At the ML-DFT (r2SCAN) level, the NbAl₃/Ge (111) metal-semiconductor junction shows a specific interface energy γ_i of 1.3 J/m².
At the ML-DFT (r2SCAN) level, Hg₂La₇Nb₂O₈ in Pnma shows an unscreened plasma frequency of 2.0 eV.
At the ML-HSE06+SOC level, the junction between InₓGa₁₋ₓAs (x = 0.25) and GaAs₁₋ₓPₓ (x = 0.375) grown on GaAs(001) (remark: this method failed a lab check) shows a VBM of In₀.₂₅Ga₀.₇₅As relative to GaAs₀.₆₂₅P₀.₃₇₅ of 0.2 eV.
According to ML-DFT (r2SCAN), AlCdF₁₈LiSb₂Te₄ in P6̄c2 has a high-frequency dielectric constant ε_∞ (r2SCAN) of 3.0.
According to an ML model of a dielectric-dependent hybrid+SOC, the junction between NaSbO₃ and KTaₓNb₁₋ₓO₃ (x = 0.75) grown on LaInO₃(001) (remark: this method failed a lab check) has a CBM of KTa₀.₇₅Nb₀.₂₅O₃ relative to NaSbO₃ of 1.2 eV.
According to ML-r2SCAN+rVV10, melt-quenched amorphous Ag–As–Se (29 at.% Ag, 16 at.% As and 55 at.% Se) (remark: a learned potential made the glass) has a Young's modulus of 28 GPa.
According to ML-r2SCAN+U, SrLaCoTaO6 in Pc (at 300 K) has an isotopically pure lattice thermal conductivity of 3 W/(m·K).
At the ML-RPBE level, Al₂Ga₄Y₃(601̄) surface in C2/m shows a surface energy σ of 1.0 J/m².
According to an ML model of the study of a defect (r2SCAN+rVV10, against HSE06's band edges), a Ge dopant on a Sb site in CsO₂Sb in C2/c (remark: further charges may be stable) has a defect formation energy at mid-gap under the most favorable growth conditions of 1.1 eV.
According to ML-DFT (r2SCAN), In₃Se₄(100) surface in P4̄3m has a surface energy σ of 0.1 J/m².
At the ML-DFT (r2SCAN) level, In₅Ir in C2/m shows an unscreened plasma frequency of 4.6 eV.
According to ML-r2SCAN+rVV10, melt-quenched amorphous ZrAlYLaOx (Zr:Al:Y:La = 54:21:16:9) (remark: a learned potential made the glass) has a mass density of 5.1 g/cm^3.
At the ML-r2SCAN with HSE06's shift level, amorphous Mo oxynitride with 38% N (remark: a learned potential made the glass; this method failed a lab check) shows a predicted optical band gap (Tauc) of 3.0 eV.
At the ML-hybrid DFT (HSE06) level, RuSiV in P6̄2m shows a predicted bandgap of 0.0 eV.
According to ML-r2SCAN+rVV10, NbRhS₄ in Pmn2₁ has a conduction-band effective mass of 1.1 mₑ.
At the ML-r2SCAN+rVV10 level, CdNaP(100) surface in Pnma shows a surface energy σ of 0.6 J/m².
At the ML-DFT (r2SCAN) level, Co₂LaPSi(112) surface in I4mm shows a workfunction of 3.6 eV.
At the ML-DFT (r2SCAN) level, Hf₂S₃Tl(011̄2) surface in P3̄m1 shows a workfunction of 3.6 eV.
At the ML-DFT (r2SCAN) level, Au2GaMg2 in P63/mmc shows a bulk modulus K of 88 GPa.
At the ML-DFT (r2SCAN) level, CoNi₃Zr₂ in Pm shows a bulk modulus K of 166 GPa.
At the ML-r2SCAN+rVV10 level, amorphous Fe59La18Si13Ti10 oxide (remark: a learned potential made the glass) shows a mass density of 4.9 g/cm^3.
At the ML-DFT (r2SCAN) level, As₂CaNi₂Zr in P6₃/mmc shows a G-modulus of 53 GPa.
At the ML-DFT (r2SCAN) level, Cu₉Mg₂Y in P6₃/mmc shows an enthalpy of formation of -0.1 eV per atom.
According to ML-DFT (r2SCAN), the TiPt₈/GaN (0001) metal-semiconductor junction has a specific interface energy γ_i of 0.7 J/m².